Values estimated by a neural network for known or invented materials

When MgBe2P2 [P-4m2] (at 300 K) is calculated with ML-DFT (r2SCAN), the monoisotopic lattice thermal conductivity is 10.7 W/(m·K).
When the (1 1 1) PdHfF6 surface [Fm-3m, No. 225] (from the bulk band edges) is calculated with ML-hybrid DFT (HSE06), the valence band maximum below the vacuum level is 9.45 eV.
We ran ML-DFT (r2SCAN) on Rb2NaTiOF5 [I4mm, No. 107] and found that its effective mass (holes) is 6.4 m0.
We ran ML-r²SCAN+rVV10 on Sb2Se3(100) covered by MoGe2(001) (remark: this method failed a lab check) and found that its ideal work of separation is 1.38 J m⁻².